* RbInSe2O8(01-12) slab (R-3), from the bulk band edges: ML-r2SCAN ionization energy 8.47 eV
* Ca (P63/mmc), P at infinite dilution: ML-r2SCAN heat of solution from its element -2.06 eV
* magnesium cadmium nickel fluoride (MgCdNiF6) (P42nm), (100) surface: ML-r2SCAN surface energy 0.73 J/m2
* magnesium tungsten nitride (Mg3WN4) (P-62m), (0001) surface: ML-r2SCAN ionization energy 4.17 eV